Machine-learning estimates for real and hypothetical materials.

## Hf40Al7InPb16 in Cmcm, #63
ML-r²SCAN results
bulk modulus: 111 GPa